Estimated by a model fitted to DFT

P63/mmc Ti2InN(0001) on Cmcm CaTi2O4(021)
functional: estimated r2SCAN+rVV10
work of separation: 3.32 J/m²

fcc copper(111)/fcc lead(100) stack
functional: estimated r2SCAN+rVV10
work of separation: 1.78 J/m²

hexagonal nickel nitride (112̄1)/rhombohedral thallium bismuth sulfide (0001) stack
functional: estimated r2SCAN+rVV10
remark: this method failed a lab check: work of separation
work of separation: 0.87 J/m²

tetragonal niobium arsenide (103)/hexagonal lanthanum fluoride selenide (101̄0) stack
functional: estimated r2SCAN+rVV10
remark: this method failed a lab check: work of separation
work of separation: 0.64 J/m²

orthorhombic Pd₇Se₄(010)/tetragonal iron palladium (001) stack
functional: estimated r2SCAN+rVV10
work of separation: 3.32 J/m²

orthorhombic dimolybdenum carbide (101)/cubic gallium antimonide (110) stack
functional: estimated r2SCAN+rVV10
remark: this method failed a lab check: work of separation
work of separation: 2.27 J/m²

iridium(111) on hafnium nitride (110)
functional: estimated r2SCAN+rVV10
remark: this method has passed no lab check, and failed one on pairs that react
work of separation: 4.26 J/m²

orthorhombic Fe₃Al₂Si₄(010)/orthorhombic Cu₃Sn(100) stack
functional: estimated r2SCAN+rVV10
work of separation: 2.49 J/m²

R-3m PtCoO2(0001) on Pm-3n V3Sb(110)
functional: estimated r2SCAN+rVV10
work of separation: 7.07 J/m²

cubic hafnium dodecaboride (100)/monoclinic HZO(001) [ferroelectric hafnia (100)] stack
functional: estimated r2SCAN+rVV10
remark: this method failed a lab check: work of separation
work of separation: 2.5 J/m²

silver(001) on Sr-ended strontium zirconate (010)
functional: estimated r2SCAN+rVV10
remark: this method failed a lab check: a work of adhesion's change between two substrates
work of separation: 0.8 J/m²

fcc gold(111)/cubic rubidium iodide (110) stack
functional: estimated r2SCAN+rVV10
remark: this method failed a lab check: work of separation
work of separation: 0.45 J/m²